# Machine-learning estimates (not first-principles results)

Crystal	Symmetry	System	Method	Remark	Result
melt-quenched amorphous As23Ge26Te51	-	-	ML-r2SCAN+rVV10	a learned potential made the glass	mass density ρm 5.27 g/cm^3
Ba2ClCuIO2	No. 107	-	ML-r2SCAN+rVV10	-	CBM effective mass 1.04 m₀
Ag2NaS3SeTa	No. 31	(1 2 0) slab	ML-r2SCAN+rVV10	-	surface formation energy 0.30 J m-2
As2NiRb2	No. 63	-	ML-DFT (r2SCAN)	-	incompressibility 22.4 GPa
Ba3AgPdAu3	P-4m2	-	ML-r2SCAN+rVV10	-	plasma frequency ωp 3.22 eV
AlAs4LiSi2	No. 82	point defect Pd_{Li}	an ML model of the study of a defect (r2SCAN, against HSE06's band edges)	further charges may be stable	E_form (mid-gap Fermi level, growth conditions favoring the defect) 1.03 eV
stack with a mixed oxide of neodymium (50%) and radium (50%) between amorphous SiO2 and amorphous HfO2	-	-	ML-DFT (r2SCAN)	a learned potential made the glass; this method failed a lab check; the HfO2 is largely crystalline	ΔVth -0.881 V
Bi(0001) on Li-ended LiAlO2(101) (γ-LiAlO2 structure)	-	-	ML-r2SCAN+rVV10 with HSE06 band edges	-	electron barrier height 3.41 eV
Ba2MoO5	No. 107	-	ML-DFT (r2SCAN)	-	mh* 3.7 m₀
1L-ZrSe3 contacted by Au(100)	-	-	ML-r2SCAN+rVV10 with HSE06 band edges	this method failed a lab check	electron barrier height 0.33 eV
BiCu2Mg5	No. 140	(0 0 1) slab	ML-RPBE	-	E_ads of COOH (RPBE) -0.91 eV
Ba2Ge2OSe6Zn	No. 120	-	ML-DFT (r2SCAN)	-	orientation-averaged linear expansion coefficient α(300 K) 12.0 ppm/K
InAlAs (43.75% In)/InP heterostructure, strained to GaAs (001)	-	-	ML-HSE06+SOC	this method failed a lab check	VBO (In0.4375Al0.5625As − InP) 0.15 eV
crystalline Hf3ZrC4/Al2O3, interfacial oxygen 2 nm⁻²	-	-	ML-DFT (r2SCAN)	a learned potential made the glass; this method failed a lab check	gate electrode EWF 3.65 eV
Pd	Fm-3m	dilute Cu solute	ML-DFT (r2SCAN)	-	solution energy relative to the elemental solute -0.19 eV
a-B13Co80Fe3P4	-	-	ML-DFT (r2SCAN)	a learned potential made the glass	ΔE_form 0.03 eV/atom
P63/mmc MoSe2(0001) on top of P4/mmm K2PdCl4(001)	-	-	ML-r2SCAN+rVV10 with HSE06 band edges	-	VBO (MoSe2 − K2PdCl4) 0.26 eV
In4Pd15Pt	No. 123	-	ML-DFT (r2SCAN)	-	formation energy from the elements -0.38 eV/atom
O2Pd7Sn	No. 139	(1 1 8) slab	ML-DFT (r2SCAN)	-	E_ads of OOH (r2SCAN) 3.56 eV
CdSeTe (12.5% Te)/AlGaSb (43.75% Al) heterostructure, strained to InP (001)	-	-	ML-HSE06+SOC	this method failed a lab check	CBO (Al0.4375Ga0.5625Sb − CdSe0.875Te0.125) 1.01 eV
eulytite (Bi4O12Si3)	-	neutral point defect V_{O}, O-rich limit	ML-DFT (r2SCAN)	-	defect formation enthalpy ΔHf 4.87 eV
Ga11Ni18Sc6Zn	No. 38	(0 1 0) slab	ML-RPBE	-	RPBE adsorption energy of Cl -1.97 eV
Zr3Ti4As4	Immm	(114) surface	ML-RPBE	-	RPBE adsorption energy of O -2.99 eV
Ga11Li4RuSn9Y6	No. 85	-	ML-DFT (r2SCAN)	-	estimated VBM–CBM gap 0.00 eV